None of the values below was calculated or measured; each is a machine-learned estimate of what the named method would yield. Some random noise has been added.

We report the ML-r2SCAN interfacial dopant segregation energy for the Ti3Rh5 (relaxed from COD 1523696)/Si(110) interface with the Bi_Si substitutional defect (remark: an idealized interface) as about -1.4 eV.
Note that the ML-HSE06 pair binding strength (energy by which the neutral pair lies below its separate neutral constituents) for S at an interstitial site with substitutional Be on the Ge site as its nearest neighbour in SiGe (F-43m) is about 1.5 eV.
The ML-HSE06 data give the neutral complex binding energy for the nearest-neighbour configuration of F at a site normally held by N and Au at a site normally held by B in cubic BN as about 4.6 eV.
In the case of the nearest-neighbour pair of one F atom in an interstitial position and one Ru atom in place of a host Si atom in Si, the defect binding energy (pair and separate parts all uncharged, positive means bound) from ML-HSE06 is 0.8 eV.
Within ML-HSE06, the pair binding energy (energy of the isolated neutral defects minus that of the neutral pair) for one Sb atom in place of a host N atom and Ba on the Ga sublattice in adjacent positions in the GaN (P63mc) lattice comes to about 0.12 eV.
The ML-HSE06 prediction for the binding energy (cost of moving the two defects far apart, all species neutral) of the Cr interstitial in the first coordination shell of Mg at a site normally held by Si in SiC (P63mc) is 3.56 eV.
The ML-HSE06 pair binding energy (neutral charge states, negative if unbound) for the nearest-neighbour configuration of Na on a host lattice site and the Au-on-Si substitution in Si (Fd-3m) is 1.7 eV.
In the ML-HSE06 description of the nearest-neighbour configuration of the Ru interstitial and Ge occupying one Si site in silicon, the complex binding energy (sum of the two neutral formation energies minus that of the neutral pair) is 0.4 eV.
Property: bulk-to-interface transfer energy (dopant energy at the best interface site minus that in the semiconductor); system: substitutional Mg on the Si site sitting between the ErAs (rock salt) film and the Si(001) surface (remark: an idealized interface); ML-r2SCAN value: -2.7 eV.
For the Zr(0001)/Ti-ended aluminium diboride-type TiB2(0001) interface with an amount of C equivalent to 0.58 ML (remark: this method has passed no lab check, and failed one on pairs that react), the relaxed separation work expected from ML-r2SCAN+rVV10 is 5.0 J/m².
The ML-r2SCAN functional places the work of separation after relaxation for a layer of Cr(110) on a substrate of Pb-ended tetragonal perovskite-type PbTiO3(100) with an amount of H equivalent to 0.81 ML sandwiched between them (remark: not checked against measurements) at 0.3 J/m2.
Density functional theory with ML-HSE06 puts the defect-pair binding energy (all species neutral, positive for attraction) for substitutional Se on the S site paired with vanadium at an interstitial site at nearest-neighbour distance in ZnS (F-43m) at 0.74 eV.
The ML-r2SCAN data give the relaxed film-substrate work of separation for an overlayer of Ag(111) on Hf-ended aluminium diboride-type HfB2(0001) with O at a dose of 5.0e14 cm^-2 at the buried interface (remark: not checked against measurements) as 1.5 J/m².
Estimated capture energy (drop in energy on adding one neutral interstitial to the neutral cluster) for the complex formed when a single Ag interstitial joins a vacant site bordered by one B in substitutional positions in germanium (ML-HSE06): 3.9 eV.
Based on ML-HSE06, the defect-pair binding energy (all species neutral, positive for attraction) for a defect pair in α-Al2O3 with the As_O substitutional defect next to one Hf atom in an interstitial position is estimated at 6.6 eV.
What does ML-HSE06 give for the neutral binding energy (referenced to the two isolated neutral defects, positive if pairing is favoured) of a substitutional Sc atom next to an extra Cu atom between lattice sites in silicon? 2.5 eV.
